A fitted model's guesses for real and hypothetical materials (not first-principles results).

compound  symmetry  method  largest shear d [pC/N]
UK2TeO7  Ama2, #40  ML-r2SCAN  4.5
ZnB2C6  Fmm2, #42  ML-r2SCAN  3.15
Y2Se3O12  P-42_1m, #113  ML-r2SCAN  6.5
Ru2V5Sc2O14  Pmn2_1, #31  ML-r2SCAN+U and HSE06  5.9
GeHf3O8  P1, #1  ML-r2SCAN  17.6
La4O4Se3  Amm2, #38  ML-r2SCAN  113
Ga5As3S3  Pmm2, #25  ML-r2SCAN  7.1
Mo3Y2S12  P-42_1m, #113  ML-r2SCAN  7.2
HoCsSiS4  P2_12_12_1, #19  ML-r2SCAN+rVV10 and r2SCAN  2.19
BaMo4O16P2  I-42m, #121  ML-r2SCAN+U  3.6
GaCd2RaS4  I-42m, #121  ML-r2SCAN+rVV10 and r2SCAN  19.6
YGa3B4O12  R32, #155  ML-r2SCAN  19.5
FeMn3Se4  P-43m, #215  ML-r2SCAN+U and HSE06  10.5
CdMg2Se2S  Cmc2_1, #36  ML-r2SCAN  13.9
Sr3Ac6Lu3TaZn3O22  R3m  ML-r2SCAN  5.5
SnPdTh  F-43m, #216  ML-r2SCAN  10.9